Estimates, from a fitted model

Each compound, then its ML-estimated bandgap [eV]
Ca3As3BrO10: 4.76
In2AgI7: 2.62
Rb2ZnSnS4: 3.01
Ag2SrSi0.3Sn0.7S4: 1.76
Cs3Bi1.67Sb0.33Cl9: 2.98
Ba3Ce3Ag3S2O13: 2.74
CuF1.4H0.6: 3.52
Gd4Ti(SO)4: 1.11